Machine-learning estimates, not calculations

1. polar orthorhombic HfO2, first-neighbour pair formed by the Nb_Hf substitutional defect and the W_Hf substitutional defect: ML-estimated HSE06 neutral binding energy 0.17 eV
2. TaN (P-6m2), vacancy-mediated Al diffusion, WC-type, on N's site, paired with a vacancy of N: estimated r2SCAN migration barrier 5.01 eV
3. β-Si3N4, single Si atom replacing N and the Sn-on-Si substitution on neighbouring sites: ML-estimated HSE06 binding energy with the Fermi level at the valence band's top 3.05 eV
4. cubic diamond (C), H at an interstitial site as a nearest neighbour of the Zn_C substitutional defect: estimated HSE06 neutral complex dissociation energy 3.31 eV
5. fluorite CaF2, Hf_Ca substitutional defect with one Hf atom in place of a host Ca atom as its nearest neighbour: surrogate HSE06 (remark: shallow levels aren't counted) transition level above valence band (+3/+2) 6.58 eV
6. 4H-SiC, Be on Si's site next to Ru on Si's site: ML-predicted HSE06 binding energy for E_F pinned at the valence band's top 0.82 eV
7. zinc-blende GaAs, Ta on Ga's site next to Te on As's site: ML-predicted HSE06 binding energy of the pair in charge state +1 0.31 eV
8. 2H-WSe2, Sr at a site normally held by W adjacent to P at a site normally held by Se: ML-predicted HSE06 binding energy of the pair in charge state 0 0.87 eV
9. α-quartz SiO2 (P3221), S at a site normally held by O and one Sc atom in place of a host Si atom side by side: surrogate HSE06 (remark: shallow levels aren't counted) transition level below conduction band (+1/0) 5.59 eV
10. monoclinic ZrO2 (P21/c), 1NN complex of one Mg atom in place of a host Zr atom with a single Sn atom replacing Zr: estimated HSE06 binding energy, neutral complex from neutral partners 0.32 eV
11. h-BN, In on B's site next to interstitial K: surrogate HSE06 binding energy (positive if they attract) (Fermi level at mid-gap) 0.66 eV
12. wurtzite ZnO, C on O's site next to Si on Zn's site: ML-predicted HSE06 Fermi-level-dependent binding energy at the valence band's top -2.07 eV
13. bixbyite Sc2O3, Na_i defect and substitutional Ag on the Sc site on neighbouring sites: ML-predicted HSE06 (remark: shallow levels aren't counted) E(+1/0) − E_VBM 1.1 eV
14. Ga2O3, I interstitial in charge state +1, β-phase: ML-predicted r2SCAN migration energy 0.27 eV
15. Al2O3 (R-3c), vacancy-mediated As diffusion, corundum, on O's site, paired with a vacancy of O, charge +1: ML-r2SCAN migration barrier 3.33 eV
16. c-Si, single Au atom replacing Si paired with the Co_i defect at nearest-neighbour distance: surrogate HSE06 binding energy associated with Au_Si(-1) + Co_i(0) → Au_Si–Co_i(-1) 1.36 eV
17. 2H-AlN, Sr_Al-V_Al complex: surrogate HSE06 binding energy of the pair in charge state -2 0.57 eV
18. crystalline InGaZnO4, with Ga and Zn ordered in rows, In on Zn's site next to a vacancy of Ga: estimated HSE06 (remark: shallow levels aren't counted) ε(+2/+1) above the valence band maximum 0.12 eV
19. InGaAs2 (P-4m2), Pt(i) in the 0 charge state, ordered zinc-blende: estimated r2SCAN migration enthalpy 0.63 eV
20. quartz-type GeO2, nearest-neighbour pair of the Sr-on-Ge substitution and one F atom in place of a host O atom: ML-predicted HSE06 binding energy (Fermi level at mid-gap) 3.08 eV
21. tetragonal SrTiO3, complex of tungsten on the strontium site and a cobalt atom at an interstitial site: ML-estimated HSE06 complex binding energy, W_Sr(0) + Co_i(+1) → W_Sr–Co_i(+1) 0.84 eV
22. LaAlO3, interstitial Pt atoms, q = +1, rhombohedral: estimated r2SCAN activation energy for migration 1.87 eV
23. HfZrO4 (Pc), F on O's site next to Fe on Hf's site, an ordered alloy: surrogate HSE06 binding energy (positive if they attract) (F_O(+1) + Fe_Hf(0) → F_O–Fe_Hf(+1)) 0.15 eV
24. zinc-blende SiGe (F-43m), In_Ge-H_i complex, an ordered alloy: ML-estimated HSE06 (remark: shallow levels aren't counted) ε(0/-2) referenced to the valence band edge 0.99 eV